ML-DFT (r2SCAN) predicts that Hf₃Mg₂O₈(31-1) surface (C2/m) (from the bulk band edges) has an ionization energy of 7.30 eV. ML-r2SCAN+rVV10 with HSE06 band edges gives CuGaS₂(101) [I-42d] with a ZrGeTe₄(010) [Cmc2₁] overlayer a valence offset (film less substrate) of 0.68 eV.